Fe4Nb15Pd4Ta5Zn12 in P2/m by ML-DFT (r2SCAN) => degree of spin polarization of the current 4 %